A fitted model's guesses for materials that may not exist (not calculations).

a BiTa2S7(10-1) slab [C2/m] was studied in ML-r²SCAN+rVV10, where its work function equals 5.27 eV.